Approximate values: calculated results with some random noise added.

Note on substitutional Sn on the Si site adjacent to the O self-interstitial in α-quartz silicon dioxide (P3221, No. 154): binding energy (positive means attraction) for neutral defects with approximate HSE06 is about 0.30 eV.
The binding energy (positive means attraction) for neutral defects that approximate HSE06 assigns to substitutional F on the N site adjacent to substitutional F on the N site in gallium(III) nitride (GaN) is 0.81 eV.
For migration of the Mg_Co–V_Co pair in cobalt (Co) (P63/mmc, No. 194, hcp), approximate r²SCAN gives the E_a for diffusion as about 2.20 eV.
The migration barrier in all three dimensions obtained with approximate HSE06 for interstitial vanadium diffusion in yttrium oxyfluoride (YOF) (R-3m, No. 166, rhombohedral, q=+2, unpaired electrons: 3) (remark: r2SCAN's barrier changed by +0.32 eV from the smaller supercell to the larger, so it may not be converged in the cell's size; In r2SCAN the search met a form with two or more host atoms on other elements' sites, 3.3 eV under the path's top) is about 3.60 eV.
In the approximate r²SCAN description of substitutional Al on the Si site adjacent to an interstitial Na atom in quartz (silicon dioxide) (P3221, No. 154) (remark: the host may rearrange around Al_Si–Na_i(-2); some electrons of Al_Si–Na_i(-2) may be the host's own), the E(0/−2) - E_VBM is about 7.0 eV.
If approximate HSE06 + spin-orbit coupling is used for the interface of GaAs with Al0.625Ga0.375As0.875P0.125 on a (001) GaAs substrate, the resulting E_v(first layer) - E_v(second layer) is 0.42 eV.
Next is CaSnO3/LaAl0.5In0.5O3 on SrTiO3(001) (remark: this method failed a lab check: barrier for electrons), where approximate dielectric-dependent hybrid + spin-orbit coupling puts the E_c(second layer) - E_c(first layer) at 1.81 eV.
The (2 0 -1) in-plane migration barrier (upper bound) for Mg_i migration in gallium(III) oxide (Ga2O3) (C2/m, No. 12, β-phase, q=+2), according to approximate r²SCAN, is about 0.79 eV.
In the approximate HSE06 description of substitutional S on the O site in m-hafnia (remark: the host may rearrange around S_O(+6); S_O(+6) may not be converged), the E_CBM - E(+6/+4) is 4.32 eV.
Note on a substitutional Ga impurity adjacent to a substitutional In impurity in germanium (Ge): E(−1/−2) - E_VBM with approximate HSE06 is 0.6 eV.
For Mn migration by the vacancy mechanism in Ta (Im-3m, bcc, on Ta's site, paired with a vacancy of Ta), the E_a for diffusion expected from approximate r²SCAN is 3.86 eV.
For the E(−1/−2) - E_VBM for substitutional As on the N site adjacent to a Ga monovacancy in gallium(III) nitride (GaN) (remark: As_N–v_Ga can rearrange into a lower defect), the approximate r²SCAN value is about 2.0 eV.
Q: What is the approximate r²SCAN+rVV10 with HSE06 band edges E_v(film) - E_v(substrate) for an YInO3(10-10) (P63cm)/Cu2O(110) (Pn-3m) junction? A: about -1.9 eV.
Turning to I in the Pd matrix (T = 600 K), the approximate r²SCAN segregation free energy at grain boundaries (ΔF_seg) amounts to about -0.85 eV.
